ML estimates for known or invented materials

Calculations on MoSe2 monolayer covered by a-TiO2 with ML-r2SCAN with hybrid band edges (remark: a learned potential made the glass; this method failed a lab check) yield an electron barrier of -0.04 eV.